Learned estimates of DFT results for real and hypothetical materials (not first-principles results).

Calculations on amorphous As41Mg30Y18Sc11 oxide with ML-r2SCAN meta-GGA (remark: a learned potential made the glass) yield a ΔEf of -2.76 eV atom⁻¹.
With ML-r²SCAN+rVV10, we obtain for the (100) surface plane of BaZnSn₂Hg₂Se₈ (space group P1̄) an E_vac − E_VBM of 5.76 eV.